1. tetragonal Ca2Pt4Si3Y in No. 115: ML-DFT-r2SCAN resistivity times mean free path along best axis 13.6 ×10⁻¹⁶ Ω m²
2. Yb2Ni4SnPSe2 in R3: ML-DFT-r2SCAN resistivity times mean free path along best axis 18.8 ×10⁻¹⁶ Ω m²
3. trigonal MnBe12Cr3FeN2 in No. 156: ML-DFT-r2SCAN resistivity times mean free path along best axis 37.3 ×10⁻¹⁶ Ω m²
4. rhombohedral La13FeCo4Ni7 in No. 146: ML-DFT-r2SCAN resistivity times mean free path along best axis 30.5 ×10⁻¹⁶ Ω m²
5. orthorhombic Ti2TaRu3 in No. 65: ML-DFT-r2SCAN resistivity times mean free path along best axis 11.6 ×10⁻¹⁶ Ω m²
6. orthorhombic Ca2Au2Bi in No. 65: ML-r²SCAN+rVV10 resistivity times mean free path along best axis 12.3 ×10⁻¹⁶ Ω m²
7. MgZrVRh in P4mm: ML-DFT-r2SCAN resistivity times mean free path along best axis 20.5 ×10⁻¹⁶ Ω m²
8. Dy6Zn9Fe2Pt3Rh13 in Cmce: ML-DFT-r2SCAN resistivity times mean free path along best axis 20.5 ×10⁻¹⁶ Ω m²
9. hexagonal Ti3Nb2P3 in No. 193: ML-DFT-r2SCAN resistivity times mean free path along best axis 14.4 ×10⁻¹⁶ Ω m²
10. Ti2TaFe2 in R-3m: ML-DFT-r2SCAN resistivity times mean free path along best axis 13.2 ×10⁻¹⁶ Ω m²
11. Ta2Nb5Al in I4/mmm: ML-DFT-r2SCAN resistivity times mean free path along best axis 7.9 ×10⁻¹⁶ Ω m²
12. orthorhombic SrPt4Al2 in No. 71: ML-DFT-r2SCAN resistivity times mean free path along best axis 11.2 ×10⁻¹⁶ Ω m²
13. tetragonal NbNi8 in No. 139: ML-DFT-r2SCAN resistivity times mean free path along best axis 9.3 ×10⁻¹⁶ Ω m²
14. tetragonal Pt2MgIn in No. 123: ML-DFT-r2SCAN resistivity times mean free path along best axis 7.9 ×10⁻¹⁶ Ω m²
15. hexagonal Y7P3 in No. 186: ML-r²SCAN+rVV10 resistivity times mean free path along best axis 45.9 ×10⁻¹⁶ Ω m²
16. BaPdAgZn2 in I4mm: ML-DFT-r2SCAN resistivity times mean free path along best axis 13.2 ×10⁻¹⁶ Ω m²
17. Y3TiFe8 in R3m: ML-DFT-r2SCAN resistivity times mean free path along best axis 21.2 ×10⁻¹⁶ Ω m²
18. orthorhombic YCo3In2 in No. 62: ML-DFT-r2SCAN resistivity times mean free path along best axis 21.3 ×10⁻¹⁶ Ω m²
19. monoclinic Ag5Pd2Zn5 in No. 12: ML-DFT-r2SCAN resistivity times mean free path along best axis 9.6 ×10⁻¹⁶ Ω m²
20. orthorhombic V5Mo in No. 65: ML-DFT-r2SCAN resistivity times mean free path along best axis 5.03 ×10⁻¹⁶ Ω m²
21. rhombohedral Mg4TaNb3N8 in No. 166: ML-DFT-r2SCAN resistivity times mean free path along best axis 9.9 ×10⁻¹⁶ Ω m²
22. Y6AgP5 in Cmmm: ML-DFT-r2SCAN resistivity times mean free path along best axis 28.7 ×10⁻¹⁶ Ω m²
23. tetragonal YPtAu2 in No. 119: ML-DFT-r2SCAN resistivity times mean free path along best axis 15.1 ×10⁻¹⁶ Ω m²
24. monoclinic La4Co2In5 in No. 10: ML-DFT-r2SCAN resistivity times mean free path along best axis 17.1 ×10⁻¹⁶ Ω m²